Machine-learning estimates for known or invented materials (not simulated directly):

* interface of SiGe (Ge content 25%) with GeSn (Sn content 6.25%) on a (001) Si0.25Ge0.75 substrate: ML-HSE06 with spin–orbit coupling (remark: this method failed a lab check) conduction band offset of Ge0.9375Sn0.0625 with respect to Si0.75Ge0.25 0.49 eV
* interface of In0.3125Al0.5625Ga0.125P with AlPSb (Sb content 87.5%) on a (001) InAs substrate: ML-HSE06 with spin–orbit coupling (remark: this method failed a lab check) conduction band offset of AlP0.125Sb0.875 with respect to In0.3125Al0.5625Ga0.125P 0.65 eV
* interface of indium arsenide with In0.1875Al0.8125As0.8125Sb0.1875 on a (110) GaAs substrate: ML-HSE06 with spin–orbit coupling (remark: this method failed a lab check) conduction band offset of In0.1875Al0.8125As0.8125Sb0.1875 with respect to InAs 0.63 eV
* interface of Al0.0625Ga0.9375As0.5625Sb0.4375 with aluminum phosphide on a (001) AlAs substrate: ML-HSE06 with spin–orbit coupling (remark: this method failed a lab check) conduction band offset of AlP with respect to Al0.0625Ga0.9375As0.5625Sb0.4375 -0.52 eV
* In0.1875Al0.8125Sb/In0.9375Al0.0625As on GaSb(001): ML-HSE06 with spin–orbit coupling (remark: this method failed a lab check) conduction band offset of In0.9375Al0.0625As with respect to In0.1875Al0.8125Sb -1.31 eV
* In0.25Al0.1875Ga0.5625N/In0.25Al0.375Ga0.375N on GaN(0001): ML-HSE06 with spin–orbit coupling (remark: this method failed a lab check) conduction band offset of In0.25Al0.375Ga0.375N with respect to In0.25Al0.1875Ga0.5625N 0.19 eV
* interface of In0.0625Al0.9375P0.9375Sb0.0625 with GeSn (Sn content 3.125%) on a (001) Si substrate: ML-HSE06 with spin–orbit coupling (remark: this method failed a lab check) conduction band offset of Ge0.96875Sn0.03125 with respect to In0.0625Al0.9375P0.9375Sb0.0625 0.40 eV
* In0.6875Ga0.3125As0.375P0.625/AlP on GaP(001): ML-HSE06 with spin–orbit coupling (remark: this method failed a lab check) conduction band offset of AlP with respect to In0.6875Ga0.3125As0.375P0.625 -0.12 eV
* interface of In0.375Ga0.625As0.8125Sb0.1875 with GaAsSb (Sb content 68.75%) on a (001) InAs substrate: ML-HSE06 with spin–orbit coupling (remark: this method failed a lab check) conduction band offset of GaAs0.3125Sb0.6875 with respect to In0.375Ga0.625As0.8125Sb0.1875 0.42 eV
* interface of AlGaSb (Al content 12.5%) with In0.3125Ga0.6875As0.1875Sb0.8125 on a (001) InP substrate: ML-HSE06 with spin–orbit coupling (remark: this method failed a lab check) conduction band offset of In0.3125Ga0.6875As0.1875Sb0.8125 with respect to Al0.125Ga0.875Sb -0.34 eV
* interface of InGaAs (In content 43.75%) with AlAsP (P content 62.5%) on a (001) In0.9375Al0.0625As substrate: ML-HSE06 with spin–orbit coupling (remark: this method failed a lab check) conduction band offset of AlAs0.375P0.625 with respect to In0.4375Ga0.5625As 0.46 eV
* Hg0.625Cd0.375Se/Hg0.3125Zn0.6875Se on GaAs(001): ML-HSE06 with spin–orbit coupling (remark: this method failed a lab check) conduction band offset of Hg0.3125Zn0.6875Se with respect to Hg0.625Cd0.375Se 0.78 eV